Properties predicted by machine learning (not first-principles results).

When rhombohedral CrP2Se3S3 in R3, #146 is calculated with ML-r²SCAN+rVV10, the κ_ph,min is 0.51 W/(m·K).